# Surrogate-model predictions for possibly hypothetical materials (not simulated directly)

With ML-DFT (r2SCAN), we obtain for Cd$_{4}$Zr$_{14}$Y$_{7}$N$_{19}$ in P$\bar{1}$ a smallest principal plasma frequency of 1.59 eV.
Calculations on Al$_{8}$Ag$_{3}$Li$_{3}$ in Immm with ML-DFT (r2SCAN) yield a smallest principal plasma frequency of 4.04 eV.
Calculations on Rh$_{4}$Pt$_{7}$Y$_{3}$ in C2/m with ML-DFT (r2SCAN) yield a smallest principal plasma frequency of 2.67 eV.
Calculations on InIr$_{4}$Sc$_{2}$Ge$_{3}$ in P$\bar{6}$m2 with ML-DFT (r2SCAN) yield a smallest principal plasma frequency of 2.90 eV.
With ML-DFT (r2SCAN), we obtain for Ga$_{2}$Ni$_{2}$La in Fddd a smallest principal plasma frequency of 2.89 eV.
With ML-DFT (r2SCAN), we obtain for La6HfZn3In9Co5 in Pm a smallest principal plasma frequency of 1.36 eV.
Calculations on Mn$_{5}$Se$_{7}$ in C2/m with ML-DFT (r2SCAN) yield a smallest principal plasma frequency of 1.71 eV.
With ML-DFT (r2SCAN), we obtain for NiLaSi$_{3}$ in Cmmm a smallest principal plasma frequency of 2.26 eV.